- Ca2F2Fe2OSe2 in #139: ML-r²SCAN and HSE06 high-frequency dielectric constant ε∞ 4.71
- a-Hf0.58Ta0.25Ti0.17O2.125: ML-r2SCAN (remark: a learned potential made the glass) ε(0) 20.2
- C8H6Li2Br2N2 in #14: ML-r²SCAN+rVV10 effective mass of electrons 5.6 mₑ
- Sr2Ba4P6O18·2H2O in #2, (100) surface plane, from the bulk band edges: ML-HSE06 ionization potential (IP) 7.04 eV
- TiN(001) on Pd-ended PdCoO2(0001) (delafossite structure): ML-r²SCAN+rVV10 (remark: this method failed a lab check) work of separation 3.55 J m-2
- Ca4O5Se3Te2Zn6 in #7: ML-r2SCAN low-frequency dielectric constant 12.2
- Ca2Ni2Zn in #71, (110) surface plane: ML-PBEsol work function 2.90 eV
- B4BaBi2O10 in #14, N replacing O, in the growth regime where the defect forms most readily: ML-r²SCAN with HSE06 band edges (remark: further charges may be stable) formation energy (EF = Eg/2) 2.89 eV
- Lu2MoO11S2 in #14: ML-r2SCAN effective mass of electrons 14.0 mₑ
- HfRhRuZn in #47, (122) surface plane: ML-r2SCAN work function 4.42 eV
- ordered In0.25Al0.75N in #8, Al interstitial migration, ion charge: 3, path: the easiest: ML-r²SCAN on a learned potential's paths activation barrier for hopping 1.20 eV
- double-layer CuCl2: ML-r²SCAN+rVV10 (remark: this method failed a lab check) work of separation 0.211 J m-2
- Ga4SiS4 in Pa-3, (111) surface: ML-r2SCAN ionization potential (IP) 6.05 eV
- Zr3O(0001)/Ge2As2Te5(0001) stack: ML-r²SCAN+rVV10 (remark: this method failed a lab check) work of separation 2.38 J m-2
- Hf2Si–Ge(110) interface: ML-r2SCAN interfacial energy 0.83 J m-2
- amorphous Al71Y21Si8 oxide: ML-r²SCAN+rVV10 (remark: a learned potential made the glass) volumetric mass density 3.58 g/cm^3